Estimates, from a fitted model

Columns: ML-estimated lattice contribution to the thermal conductivity [W/m·K]; ML-estimated bulk modulus [GPa]
Se₂SrTe | 0.84 34.2
Mg₂Pr₄Se₂₂Sn₃Zn₈ | 1.11 44.7
Cu₁.₂₂₂Ga₄.₆₆₈₃Al₀.₅₁₈₇Se₇.₅₉₁ | 4.51 52
Na₃PrSb₂ | 1.40 33.4
PtSeZr | 3.96 149
CoTaTi | 14.4 185
CuIn₀.₈₃Al₀.₁₇Te₂ | 3.66 44.4
AgIn0.69Al0.31Te2 | 0.93 37.9